Output of a DFT surrogate for materials that may not exist (not calculations).

| formula | theory | remark | Schottky barrier height for electrons [eV] |
|---|---|---|---|
| rock-salt TbAs(100)/columbite CaNb$_{2}$O$_{6}$(100) contact | ML-r2SCAN+rVV10 with HSE06 band edges | this method failed a lab check; 4f levels left out | 2.19 |
| cubic CoSi(100)/orthorhombic KNbO$_{3}$(010) contact | ML-r2SCAN+rVV10 with HSE06 band edges | this method failed a lab check | -0.13 |
| delafossite PtCoO$_{2}$(0001)/cuprite Cu$_{2}$O(111) contact | ML-r2SCAN+rVV10 with HSE06 band edges | this method failed a lab check | 0.89 |
| Pm-3m TaIr3(110) on P21/c As2Se3(010) | ML-r2SCAN+rVV10 with HSE06 band edges | this method failed a lab check | 1.23 |
| rhombohedral Bi(01-15)/rhombohedral RbIO$_{3}$(11-20) contact | ML-r2SCAN+rVV10 with HSE06 band edges | this method failed a lab check | 0.79 |
| trigonal Ti$_{3}$O(10-10)/rhombohedral La$_{4}$Ti$_{3}$O$_{12}$(0001) contact | ML-r2SCAN+rVV10 with HSE06 band edges | this method failed a lab check | 0.38 |
| Fm-3m Ag(100) on Ia-3 AgSbF6(100) | ML-r2SCAN+rVV10 with HSE06 band edges | this method failed a lab check | 0.69 |
| antiperovskite Ti$_{3}$InN(100)/cubic KCl(100) contact | ML-r2SCAN+rVV10 with HSE06 band edges | this method failed a lab check | 1.13 |
| P4/mmm NbRu(110) on P-4m2 AlGaAs2(100) [zincblende (110)] | ML-r2SCAN+rVV10 with HSE06 band edges | this method failed a lab check | 0.72 |
| orthorhombic ZrPtGe(001)/tetragonal CdZnTe$_{2}$(112) [zincblende (110)] contact | ML-r2SCAN+rVV10 with HSE06 band edges | this method failed a lab check | 0.52 |
| monoclinic Pd$_{5}$B$_{2}$(100)/orthorhombic MgTi$_{2}$O$_{5}$(001) contact | ML-r2SCAN+rVV10 with HSE06 band edges | this method failed a lab check | 1.10 |
| fcc Cu(111)/trigonal CaMg$_{2}$Sb$_{2}$(0001) contact | ML-r2SCAN+rVV10 with HSE06 band edges | this method failed a lab check | 0.50 |
| cubic CoSi(111)/monoclinic Lu$_{2}$WO$_{6}$(001) contact | ML-r2SCAN+rVV10 with HSE06 band edges | this method failed a lab check | 0.97 |
| monoclinic Pd$_{7}$Se$_{2}$(001)/cubic Cu$_{3}$TaS$_{4}$(100) contact | ML-r2SCAN+rVV10 with HSE06 band edges | this method failed a lab check | 1.36 |
| Pm-3n Nb3Ge(110) on Fdd2 Ag2O3(010) | ML-r2SCAN+rVV10 with HSE06 band edges | this method failed a lab check | 0.28 |
| R-3m PtCoO2(0001) on Pmn21 Cu2MgSiSe4(010) | ML-r2SCAN+rVV10 with HSE06 band edges | this method failed a lab check | 1.12 |